Estimates, from a fitted model

# ML-estimated room-temperature thermal conductivity [W/(cm K)]; ML-estimated highest phonon frequency ω_max [cm⁻¹]; ML-estimated formation enthalpy [eV/atom]; ML-estimated volume per atom [Å^3]; ML-estimated melting point [kelvin]
Fe3NbO7 is 0.0395 832 -2.0 11.48 1692
ZrSn2.97Sb0.03 is 0.214 190 -0.45 23.2 1336
Ga4Sb3As is 0.106 248 -0.25 26.9 1048
Si3NiN4 is 0.213 946 -1.0 10.06 1957
C8H8Co3Rb2O16 is 0.0199 2797 -1.1 12.89 670
Na2Cu3Si4Se12 is 0.0093 487 -0.60 23.9 862
PtS6Sn2 is 0.078 342 -0.50 21.1 1123
Cu2SeS3 is 0.119 418 -0.18 17.41 879
Ag2.3Au0.7AsSc4 is 0.124 255 -0.67 19.61 1560
C0.96Si0.04O2 is 0.0425 2190 -1.5 14.02 297
BiOSbSe2 is 0.0098 427 -0.65 23.2 960
Nb2SiS2 is 0.120 466 -1.0 17.18 1721
SmCuSb2 is 0.193 177 -0.74 23.0 1417
Bi2ZnGeO6 is 0.0165 777 -1.5 13.96 1235
CsNaBr2 is 0.0072 142 -2.0 35.4 853
LaZnSO is 0.0248 499 -2.4 18.30 1674
Ti3CuSnS8 is 0.0099 404 -1.2 19.34 1259
ScI3 is 0.0124 248 -1.4 38.3 1009
Ba2MgP2 is 0.0122 302 -1.2 29.8 1560
Rh6FeTe2 is 0.101 247 -0.19 15.52 1475
Mn0.97Fe0.01Co0.01Mg0.005CO3 [R-3c] is 0.0458 1435 -1.8 10.27 1294
monoclinic CsSH [P21/m] is 0.0105 2279 -0.9 27.5 606
Zn0.99Fe0.01Se is 0.115 216 -0.8 22.8 1731
Mn3Nb6Si2 is 0.079 410 -0.38 15.28 2079